Rough figures, taken from calculations and perturbed at random

{"compound": "m-HfO2", "system": "S on the O site next to interstitial H (S_{O}–H_{i})", "method": "approximate HSE06 hybrid DFT", "remark": "a level of S_O–H_i may be missing", "complex binding energy (S_{O}^× + H_{i}′ ⇌ (S_{O}–H_{i})′, energy cost of separating the pair) [eV]": 0.68}
{"compound": "SiO2", "space_group": "P3221", "system": "Ga migration by the interstitial mechanism, α-quartz, charge +1", "method": "approximate r2SCAN meta-GGA", "migration energy (Em) parallel to [0 0 1] [eV]": 0.2}
{"compound": "bulk 2H-WSe2", "system": "Al_{i} diffusion, charge state +1", "method": "approximate HSE06 hybrid DFT", "energy barrier for migration within the (0 0 1) plane [eV]": 1.25}
{"compound": "GaN", "system": "Mn on the Ga site next to a vacancy on the Ga sublattice (MnGa–VGa)", "method": "approximate HSE06 hybrid DFT", "complex binding energy (Mn_{Ga}′ + V_{Ga}′ ⇌ (Mn_{Ga}–V_{Ga})′′, energy cost of separating the pair) [eV]": 0.58}
{"compound": "beta-Si3N4", "space_group": "P63/m", "system": "C on the Si site next to a vacancy on the N sublattice (CSi–VN)", "method": "approximate HSE06 hybrid DFT", "remark": "C_Si–v_N can rearrange into a lower defect", "acceptor level (0/-) above Ev [eV]": 3.48}
{"compound": "Si", "system": "substitutional As next to substitutional Se (AsSi–SeSi)", "method": "approximate HSE06 hybrid DFT", "complex binding energy (As_{Si}^• + Se_{Si}^× ⇌ (As_{Si}–Se_{Si})^•, energy cost of separating the pair) [eV]": 0.55}
{"compound": "Al2O3", "space_group": "C2/m", "system": "Ge migration by the vacancy mechanism, θ-phase, on Al's site, paired with a vacancy of Al, charge -2", "method": "approximate r2SCAN meta-GGA", "migration energy (Em) parallel to [0 1 0] [eV]": 2.59}
{"compound": "AlN", "system": "Ge on the Al site next to Ti on the Al site (GeAl–TiAl)", "method": "approximate HSE06 hybrid DFT", "complex binding energy (Ge_{Al}^• + Ti_{Al}^× ⇌ (Ge_{Al}–Ti_{Al})^•, energy cost of separating the pair) [eV]": 0.37}
{"compound": "4H-SiC", "space_group": "P63mc", "system": "As on Si's site next to P on C's site", "method": "approximate HSE06 hybrid DFT", "remark": "As_Si–P_C(+2) can rearrange into a lower defect", "complex binding energy (Fermi energy at mid-gap, energy cost of separating the pair) [eV]": 0}
{"compound": "cubic Sc2O3", "space_group": "Ia-3", "system": "Al on Sc's site next to F on O's site", "method": "approximate HSE06 hybrid DFT", "complex binding energy (neutral pair from neutral constituents, energy cost of separating the pair) [eV]": 0.19}
{"compound": "beta-Ga2O3", "system": "N on the O site next to Si on the Ga site (NO–SiGa)", "method": "approximate HSE06 hybrid DFT", "remark": "the host may rearrange around N_O–Si_Ga(+6); N_O–Si_Ga(+6) may not be converged", "complex binding energy (N_{O}^•••• + Si_{Ga}^• + h⁺ ⇌ (N_{O}–Si_{Ga})^••••••, energy cost of separating the pair) [eV]": -1.78}
{"compound": "alpha-quartz GeO2", "space_group": "P3121", "system": "N on the O site next to Y on the Ge site (NO–YGe)", "method": "approximate HSE06 hybrid DFT", "remark": "N_O–Y_Ge can rearrange into a lower defect", "acceptor level (0/-) below Ec [eV]": 1.86}
{"compound": "zinc blende SiGe", "system": "Ga on the Si site next to Ga on the Si site (GaSi–GaSi), chemically ordered alloy", "method": "approximate HSE06 hybrid DFT", "complex binding energy (Fermi energy at the valence band edge, energy cost of separating the pair) [eV]": 0.19}
{"compound": "bixbyite In2O3", "space_group": "Ia-3", "system": "Ga on the In site next to Ti on the In site (GaIn–TiIn)", "method": "approximate HSE06 hybrid DFT", "complex binding energy (Fermi level at the host's own trapped hole's level, energy cost of separating the pair) [eV]": 0.27}
{"compound": "ZnSe", "space_group": "F-43m", "system": "S migration by the interstitial mechanism, zinc-blende, charge 0", "method": "approximate HSE06 hybrid DFT", "3D migration barrier [eV]": 0.51}
{"compound": "HfZrO4", "space_group": "Pc", "system": "Ga on the Hf site (GaHf), chemically ordered alloy", "method": "approximate HSE06 hybrid DFT", "remark": "the host may rearrange around Ga_Hf(+1)", "donor level (+/0) above Ev [eV]": 0.42}